Estimates, from a fitted model

For each compound: ML-estimated C11 [GPa]; ML-estimated room-temperature thermal conductivity [W/(m K)]; ML-estimated atomic volume [Å³/atom]; ML-estimated linear thermal expansion coefficient [10⁻⁶ K⁻¹]
Ba2Sr3Ti2S9 = 73 0.90 25.8 15.0
Sr0.9Ca0.1Cl2 = 66 1.47 28.0 25.7
LaBi12Rh4 = 116 3.52 26.3 13.9
NaSrF3 = 106 2.86 14.97 25.4
BaMg0.55V0.45O3 = 174 2.69 13.77 12.0
MnSbMo = 215 9.0 17.62 10.7
Os0.93Pt0.07 (P6_3/mmc, No. 194) = 711 72 14.08 5.2
Re0.21Os0.79 = 712 66 14.07 5.1